Estimates, from a fitted model

For each compound: ML-estimated fusion temperature [K]; ML-estimated θ_D [K]; ML-estimated highest phonon frequency [cm⁻¹]
PbSb2 727, 166, 139
Zr<sub>0.3</sub>Ti<sub>0.7</sub> 1691, 321, 223
ordered Ca<sub>0.5</sub>Ba<sub>0.5</sub> 997, 146, 121
P6<sub>3</sub>/m As<sub>3</sub>Pb<sub>5</sub>IO<sub>12</sub> 1212, 228, 861
BaCa2Ge3B4 1613, 401, 756
In<sub>9</sub>Rh<sub>8</sub>Nd<sub>26</sub> 1107, 183, 163
V<sub>2</sub>Gd 1478, 218, 258
Ru<sub>0.25</sub>Sb<sub>0.75</sub>S<sub>1.97</sub> 913, 248, 401
La<sub>2</sub>HF<sub>7</sub> 1052, 320, 1225
Ni<sub>2</sub>As 1278, 298, 279
FeH<sub>2</sub> 897, 640, 1640
Os<sub>8</sub>Nd<sub>26</sub>In<sub>9</sub> 1212, 185, 173
IrCuGe 1273, 272, 280
Ta<sub>2</sub>Hf 2577, 189, 180
Fe<sub>4</sub>In<sub>2</sub>Sc<sub>7</sub>B<sub>6</sub> 1594, 478, 612
Dy₆MgTl₃Zr 1382, 185, 195